monoclinic Ga₂Se₅ in C2/m, No. 12, neutral Ga vacancy (V_Ga), Ga-rich growth conditions by ML-r2SCAN+rVV10 → formation energy 2.94 eV
Ni₃B deposited on ZnS(001) by ML-r2SCAN with HSE06 band edges (remark: this method failed a lab check) → Schottky barrier height for electrons 1.32 eV